ML-r2SCAN+U predicts that Ba₃SrMn₃O₁₀ (Cm) (T = 300 K) has a median v_g (heat carriers) of 2.6 km s⁻¹.

ML-DFT-r2SCAN gives Co₅Pd₄ (F4̄3m) a ρ_0 × λ of 10 ×10⁻¹⁶ Ω m².

ML-r2SCAN+rVV10 predicts that the β-TeO₃ (011̄2)/orthorhombic LiB₃O₅ (100) interface has an interface dipole potential step ΔV of 1.8 eV.

ML-DFT-r2SCAN gives CsBaAlSi₂O₇ (P1) an A_U of 1.3.